Estimates from a network trained on simulations for materials that may not exist

| crystal | space group | system | functional | remark | result |
|---|---|---|---|---|---|
| LaInO3/KNbO3, (001) orientation, at the in-plane lattice constant of BaZr0.75Hf0.25O3 | - | - | an ML model of a dielectric-dependent hybrid with spin–orbit coupling | this method failed a lab check | valence band offset ΔEv (positive if lower in KNbO3) -0.3 eV |
| BiSbO4 | Pnna | interstitial H | an ML model of the study of a defect (r²SCAN, against HSE06's band edges) | further charges may be stable | E_form (mid-gap Fermi level, growth conditions favoring the defect) -0.1 eV |